# Neural-network predictions for real and hypothetical materials (not calculations)

Task: estimate the ML-r2SCAN result for triclinic Ti$_{17}$Ga$_{12}$MoIr$_{2}$ (P$\bar{1}$).
Answer: estimated band gap E$_{g}$ 0.0 eV

Q: What does ML-r2SCAN+rVV10 give for the (0 0 1) facet of tetragonal CuGaS$_{2}$ (P$\bar{4}$m2)?
A: The valence band maximum below the vacuum level is 4.9 eV.

Q: What does ML-r2SCAN+U give for SrNdMnFeO6 (Cm, monoclinic)?
A: The CBM effective mass is 1.0 m_e.

Q: What does ML-r2SCAN+rVV10 give for Ti (0001) [P6$_{3}$/mmc] deposited on GeSe (100) [Pnma] (remark: this method failed a lab check)?
A: The work of separation is 2.9 J m-2.

Task: estimate the ML-r2SCAN result for Ti$_{3}$Ru on an a-HfSiO$_{4}$ substrate (remark: a learned potential made the glass; this method failed a lab check).
Answer: effective gate work function φ$_{m}$,eff 4.0 eV

Q: What does ML-r2SCAN give for a stack with a mixed oxide of lead (75%) and carbon (25%) between amorphous SiO$_{2}$ and amorphous HfO$_{2}$ (remark: a learned potential made the glass; this method failed a lab check; the HfO2 is largely crystalline)?
A: The ΔV$_{th}$ is -0.89 V.

Q: What does ML-HSE06 give for the (121) surface of InPS (Pnma) (from the bulk band edges)?
A: The valence band maximum below the vacuum level is 5.9 eV.

Task: estimate the ML-r2SCAN+rVV10 result for CrB-type VB (101) covered by Pd (001) (remark: this method failed a lab check).
Answer: work of separation 4.4 J m-2